According to ML-HSE06 with spin–orbit coupling, In₀.₈₇₅Al₀.₁₂₅As₀.₁₈₇₅P₀.₈₁₂₅/GaAs, strained to AlAs₀.₃₇₅P₀.₆₂₅ (001) (remark: this method failed a lab check) has a hole barrier from In₀.₈₇₅Al₀.₁₂₅As₀.₁₈₇₅P₀.₈₁₂₅ into GaAs of -0.26 eV.
At the ML-HSE06 with spin–orbit coupling level, Al0.8125Ga0.1875As/Hg0.375Zn0.625S on GaAs(110) (remark: this method failed a lab check) shows a hole barrier from Al₀.₈₁₂₅Ga₀.₁₈₇₅As into Hg₀.₃₇₅Zn₀.₆₂₅S of 0.76 eV.
According to ML-HSE06 with spin–orbit coupling, Si₁₋ₓGeₓ (x = 0.875)/Si₀.₈₇₅Ge₀.₀₃₁₂₅Sn₀.₀₉₃₇₅, strained to Si (001) (remark: this method failed a lab check) has a hole barrier from Si₀.₁₂₅Ge₀.₈₇₅ into Si₀.₈₇₅Ge₀.₀₃₁₂₅Sn₀.₀₉₃₇₅ of 0.50 eV.
According to ML-HSE06 with spin–orbit coupling, Ge₁₋ₓSnₓ (x = 0.125)/GaAs₁₋ₓSbₓ (x = 0.6875), strained to GaAs (001) (remark: this method failed a lab check) has a hole barrier from Ge₀.₈₇₅Sn₀.₁₂₅ into GaAs₀.₃₁₂₅Sb₀.₆₈₇₅ of 0.01 eV.